Estimated by a model fitted to DFT

| Crystal | Method | Remark | Work of separation [J/m²] |
|---|---|---|---|
| tetragonal V₃B₂(201) grown on cubic MgSe(100) | ML-r2SCAN+rVV10 | this method failed a lab check: work of separation | 1.3 |
| Be(0001) on La2SiO5(−101) (X1 oxyorthosilicate structure) | ML-r2SCAN+rVV10 | this method failed a lab check: a work of adhesion's change between two substrates | 0.99 |
| Pnma MoGe2(001) on R-3m Ti8C5(0001) | ML-r2SCAN+rVV10 | - | 4.11 |
| Ca(111) on ScN(001) (rock salt structure) | ML-r2SCAN+rVV10 | this method failed its lab check | 0.96 |
| hexagonal GaN(11-20) grown on orthorhombic BiGaO₃(010) | ML-r2SCAN+rVV10 | - | 0.73 |
| cubic Nb₃Ge(100) grown on cubic TiTc(110) | ML-r2SCAN+rVV10 | - | 4.28 |
| cubic MgAu(111) grown on cubic Na(110) | ML-r2SCAN+rVV10 | - | 1.34 |
| cubic Ni₃Si(100) grown on cubic NdMg₂(110) | ML-r2SCAN+rVV10 | - | 3.36 |
| cubic NdB₆(111) grown on trigonal SrGeTeO₆(0001) | ML-r2SCAN+rVV10 | this method failed a lab check: work of separation | 0.9 |
| rhombohedral Ti₈C₅(01-12) grown on cubic ZnGa₂O₄(100) | ML-r2SCAN+rVV10 | this method failed a lab check: work of separation | 3.63 |
| monoclinic Nb₂Se₃(10-1) grown on cubic AcH₂(111) | ML-r2SCAN+rVV10 | - | 1.32 |
| hexagonal Pd₂Si(0001) grown on trigonal Nd₂O₃(0001) | ML-r2SCAN+rVV10 | this method failed a lab check: work of separation | 1.35 |
| Fe(110)/MgWO₄(−111) stack | ML-r2SCAN+rVV10 | this method failed a lab check: a work of adhesion's change between two substrates | 1.56 |
| tetragonal PdHg(111) grown on orthorhombic ZrPtGe(100) | ML-r2SCAN+rVV10 | - | 3.63 |
| rhombohedral Pd₂₀Te₇(01-12) grown on monoclinic SrNb₂O₆(011) | ML-r2SCAN+rVV10 | this method failed a lab check: work of separation | 0.78 |
| I4/mmm NbGa3(001) on R-3m BaGeF6(01-12) | ML-r2SCAN+rVV10 | this method failed a lab check: work of separation | 0.43 |